At the ML-r2SCAN+rVV10 with HSE06 band edges level, Cu3Au(111) on strontium hafnate (001) (orthorhombic perovskite structure) shows an n-type barrier height of 2.3 eV. According to ML-DFT-r2SCAN, Pt9PdBa (P63/mmc, #194) has an incompressibility of 191 GPa.